Estimated by a model fitted to DFT

ML-predicted HSE06 hybrid DFT run on AlN (aluminium nitride), Zn on the Al site next to As on the N site (remark: shallow levels aren't counted) finished: transition level ε(3+/2+) measured from the VBM = 0.55 eV
ML-predicted HSE06 hybrid DFT run on alpha-aluminum(III) oxide (No. 167), Cu at an interstitial site next to Hf on the Al site (remark: shallow levels aren't counted) finished: transition level ε(2+/+) measured from the VBM = 5.96 eV
ML-HSE06 hybrid DFT run on monoclinic HfO2 (P21/c), interstitial Be next to interstitial Cu (remark: shallow levels aren't counted) finished: transition level ε(3+/+) measured from the VBM = 3.97 eV
estimated HSE06 hybrid DFT run on bixbyite In2O3 (Ia-3), B on In's site next to Re on In's site (remark: shallow levels aren't counted) finished: transition level ε(2+/+) measured from the VBM = 2.4 eV
ML-predicted HSE06 hybrid DFT run on InGaZnO4 (P2/m), Ge on In's site next to Si on O's site, an ordered alloy (remark: shallow levels aren't counted) finished: transition level ε(5+/3+) measured from the VBM = 1.07 eV
ML-estimated HSE06 hybrid DFT run on wurtzite GaN (P63mc), Fe on Ga's site next to Hf on Ga's site (remark: shallow levels aren't counted) finished: transition level ε(+/0) measured from the VBM = 2.14 eV
ML-estimated HSE06 hybrid DFT run on 4H-carborundum, K at an interstitial site next to O on the C site (remark: shallow levels aren't counted) finished: transition level ε(+/-) measured from the VBM = 3.13 eV
ML-HSE06 hybrid DFT run on beta-trisilicon tetranitride, Fe on the Si site next to Fe on the Si site (remark: shallow levels aren't counted) finished: transition level ε(2-/3-) measured from the VBM = 4.59 eV
ML-estimated HSE06 hybrid DFT run on rutile SnO2 (P42/mnm), S on O's site next to interstitial vanadium (V, which isn't a vacancy) (remark: shallow levels aren't counted) finished: transition level ε(5+/3+) measured from the VBM = 0.65 eV
ML-HSE06 hybrid DFT run on monoclinic zirconium(IV) oxide (No. 14), F at an interstitial site next to As on the Zr site (remark: shallow levels aren't counted) finished: transition level ε(+/0) measured from the VBM = 1.04 eV
ML-HSE06 hybrid DFT run on cubic BAs (F-43m), Br on As's site next to Zn on B's site (remark: shallow levels aren't counted) finished: transition level ε(0/-) measured from the VBM = 1.76 eV
ML-predicted HSE06 hybrid DFT run on cubic yttrium sesquioxide, Se on the O site next to Mg on the Y site (remark: shallow levels aren't counted) finished: transition level ε(4+/3+) measured from the VBM = 0.05 eV
ML-HSE06 hybrid DFT run on zinc-blende Si0.5Ge0.5, vacant Ge site next to Se on the Si site, ordered alloy (remark: shallow levels aren't counted) finished: transition level ε(-/2-) measured from the VBM = 0.95 eV
surrogate HSE06 hybrid DFT run on molybdenite (moly disulfide) (No. 194), Lu on the Mo site next to Cl on the S site (remark: shallow levels aren't counted) finished: transition level ε(0/-) measured from the VBM = 1.39 eV
surrogate HSE06 hybrid DFT run on α-quartz GeO2 (P3121), interstitial H next to interstitial Ni (remark: shallow levels aren't counted) finished: transition level ε(+/-) measured from the VBM = 4.67 eV
ML-HSE06 hybrid DFT run on 2H-tungsten(IV) sulfide, F at an interstitial site next to Fe on the W site (remark: shallow levels aren't counted) finished: transition level ε(-/3-) measured from the VBM = 1.4 eV